Machine-learning estimates, not calculations

{"compound": "P-6m2 WC(10-11) on R-3m Sr2NBr(10-14)", "method": "surrogate r²SCAN+rVV10", "remark": "this method failed a lab check: work of separation", "work of separation [J/m²]": 2.1}
{"compound": "K2UO4(001) [I4/mmm] grown on Li2Se(110) [Fm-3m]", "method": "surrogate r²SCAN+rVV10", "work of separation [J/m²]": 0.4}
{"compound": "I-42d CuBSe2(110) on P-3m1 MgI2(0001)", "method": "surrogate r²SCAN+rVV10", "work of separation [J/m²]": 0.2}
{"compound": "Y3Ge4(001) [Cmcm] grown on Th(111) [Fm-3m]", "method": "surrogate r²SCAN+rVV10", "work of separation [J/m²]": 2.1}
{"compound": "FeRh(110) [Pm-3m] grown on BaNbO3(100) [Pm-3m]", "method": "surrogate r²SCAN+rVV10", "work of separation [J/m²]": 2.6}
{"compound": "GaP(110) [F-43m] grown on Ca3SnO(110) [Pm-3m]", "method": "surrogate r²SCAN+rVV10", "work of separation [J/m²]": 1}
{"compound": "Fm-3m Al(111) on R-3m TlSbTe2(0001)", "method": "surrogate r²SCAN+rVV10", "remark": "this method failed a lab check: work of separation", "work of separation [J/m²]": 0.4}
{"compound": "Mg2Si(110) [Fm-3m] grown on PbTiO3(100) [P4mm]", "method": "surrogate r²SCAN+rVV10", "work of separation [J/m²]": 1.3}
{"compound": "PdF4(100) [Fdd2] grown on NaBiO3(0001) [R-3]", "method": "surrogate r²SCAN+rVV10", "work of separation [J/m²]": 1}
{"compound": "Ag(100) [Fm-3m] grown on Y2C3(100) [I-43d]", "method": "surrogate r²SCAN+rVV10", "work of separation [J/m²]": 1.6}
{"compound": "InPS4(100) [I-4] grown on Ge4As2Te7(0001) [R-3m]", "method": "surrogate r²SCAN+rVV10", "work of separation [J/m²]": 0.2}
{"compound": "Mg(0001)–scheelite-structured CaWO4(001) interface", "method": "surrogate r²SCAN+rVV10", "remark": "this method failed a lab check: a work of adhesion's change between two substrates", "work of separation [J/m²]": 0.5}
{"compound": "Lu(10-10) [P63/mmc] grown on Y4C5(110) [Pbam]", "method": "surrogate r²SCAN+rVV10", "work of separation [J/m²]": 2.4}
{"compound": "I4/mmm WSi2(110) on Pm-3m PdCu3(111)", "method": "surrogate r²SCAN+rVV10", "work of separation [J/m²]": 3.8}
{"compound": "Pm-3m ScRh3(111) on Imm2 Cu2SnTe3(121)", "method": "surrogate r²SCAN+rVV10", "work of separation [J/m²]": 2.6}
{"compound": "Pd(111)–fluorite-structured CoSi2(110) interface", "method": "surrogate r²SCAN+rVV10", "remark": "this method has passed no lab check, and failed one on pairs that react", "work of separation [J/m²]": 4.2}
{"compound": "Pm-3m TiIr3(100) on Cmcm BaZnOS(010)", "method": "surrogate r²SCAN+rVV10", "remark": "this method failed a lab check: work of separation", "work of separation [J/m²]": 1.5}
{"compound": "Fm-3m Al(100) on Cmcm ZrSi(111)", "method": "surrogate r²SCAN+rVV10", "work of separation [J/m²]": 2.2}
{"compound": "TiAl3(112) [I4/mmm] grown on LaCuO3(11-20) [R-3c]", "method": "surrogate r²SCAN+rVV10", "work of separation [J/m²]": 4.6}